Output of a DFT surrogate for known or invented materials (not calculations)

With ML-r2SCAN+rVV10, we obtain for C2/m Sr2Ru3O10(100) on I-42m Cu2CdSnTe4(001) (remark: this method failed a lab check) a work of separation of 0.7 J/m².

Calculations on GeSbTe3 (#148) with ML-r2SCAN+rVV10, quasi-harmonic to first order yield a mean linear thermal expansion at 300 K by r2SCAN of 12 10⁻⁶/K.

With ML-r²SCAN, we obtain for amorphous B91Si9 oxide (remark: a learned potential made the glass) a static dielectric constant of 3.6.

Calculations on a film of crystalline MoNi on amorphous HfO2 with ML-r²SCAN (remark: a learned potential made the glass) yield a unrelaxed work of separation of 2.6 J/m².

With an ML model of a dielectric-dependent hybrid + SOC, we obtain for the interface of La0.5Bi0.5ScO3 with BaSnO3 on PrScO3(001) (remark: this method failed a lab check) an electron barrier from the first layer into the second of -1.8 eV.

With ML-r²SCAN, we obtain for amorphous SiO2/HfO2 with an oxide layer of 50% Y and 50% Yb (remark: a learned potential made the glass; this method failed a lab check; the HfO2 is largely crystalline) a threshold shift of -0.33 V.

With ML-r²SCAN, we obtain for LiBePO4 (P-4) a hole mass of 5 m_e.

Calculations on a N-on-P substitution (N_P) in IrPTe (#61) (growth conditions giving the lowest defect formation energy) with ML-r2SCAN with HSE06 band edges (remark: further charges may be stable) yield a formation energy with Fermi level in mid gap of 3.3 eV.

Calculations on amorphous Ge25In16S50Te9 with ML-r2SCAN+rVV10 (remark: a learned potential made the glass) yield a formation energy of -0.3 eV/atom.

With ML-HSE, we obtain for a C-on-O substitution (C_O) in SI2O6 (iodosyl sulfate) (#15) (remark: further charges may be stable) a transition level above valence band (+1/0) of 1.2 eV.

Calculations on a (110) slab of CuLu4O7 (#63) with ML-r2SCAN+U+rVV10 yield an ionization potential of 5.1 eV.

With ML-GGA-PBEsol, we obtain for MgO9Zr4 (#12) a bulk modulus of 175 GPa.